Estimates for ideal, clean interfaces

BaSrTi₂O₆(110) (I4mm) [perovskite (100)]/Rb₂Se₃(010) (Cmc2₁); ML-estimated r²SCAN+rVV10; work of separation: 0.75 J/m²
Co(101̄0) (P6₃/mmc)/Tc(101̄1) (P6₃/mmc); ML-estimated r²SCAN+rVV10; work of separation: 4.98 J/m²
FeCo(110) (Pm3̄m)/Sr₃GeO(100) (Pnma); ML-estimated r²SCAN+rVV10 (remark: this method failed a lab check: work of separation); work of separation: 1.29 J/m²
P4/mmm TaRu(101) on I-42d CuInTe2(110); ML-estimated r²SCAN+rVV10 (remark: this method failed a lab check: work of separation); work of separation: 2.07 J/m²
AlN(101̄0) (wurtzite type) covered by TiAl(101); ML-estimated r²SCAN+rVV10 (remark: this method failed its lab check); work of separation: 2.96 J/m²
I-42d CuAlSe2(101) on Fddd SrN6(113); ML-estimated r²SCAN+rVV10; work of separation: 0.74 J/m²
P-62m TaN(11-20) on F-43m ScAuSn(100); ML-estimated r²SCAN+rVV10 (remark: this method failed a lab check: work of separation); work of separation: 1.96 J/m²
NbGa₃(001) (I4/mmm)/SiO₂(101) (P4₃2₁2); ML-estimated r²SCAN+rVV10 (remark: this method failed a lab check: work of separation); work of separation: 1.66 J/m²
Li₃PO₄(010) (lithiophosphate type) covered by Cd(0001); ML-estimated r²SCAN+rVV10 (remark: this method failed a lab check: a work of adhesion's change between two substrates); work of separation: 0.37 J/m²
Li₃P(0001) (P6₃/mmc)/CdSe(0001)A (P6₃mc); ML-estimated r²SCAN+rVV10; work of separation: 1.14 J/m²
Cmcm TaB(111) on P63/mcm Ti5Si3(10-11); ML-estimated r²SCAN+rVV10; work of separation: 4.69 J/m²
YNi₂(110) (Fd3̄m)/RbCaF₃(110) (Pm3̄m); ML-estimated r²SCAN+rVV10 (remark: this method failed a lab check: work of separation); work of separation: 1.03 J/m²
Pm-3m NdHg(111) on P3121 GaPO4(10-12); ML-estimated r²SCAN+rVV10 (remark: this method failed a lab check: work of separation); work of separation: 2.26 J/m²
I4/mmm Y2BiO2(001) on F-43m CuCl(110); ML-estimated r²SCAN+rVV10 (remark: this method failed a lab check: work of separation); work of separation: 1.98 J/m²
Sn-terminated Ti₂SnC(0001) (211 MAX type) covered by Pb(001); ML-estimated r²SCAN+rVV10 (remark: this method has passed no lab check, and failed one on pairs that react); work of separation: 1.1 J/m²
Na₂Te(110) (Fm3̄m)/Ag₄SiO₄(111) (P4₂/n); ML-estimated r²SCAN+rVV10; work of separation: 1.08 J/m²